Properties predicted by machine learning for real and hypothetical materials (not first-principles results).

[ML-r2SCAN+rVV10] CsAs4O6At (P6/mmm): predicted direct gap E_g,dir with spin-orbit coupling included = 2.9 eV
[ML-r2SCAN] FePtGe4 (P4/nbm): largest site-resolved magnetic moment = 2.2 Bohr magnetons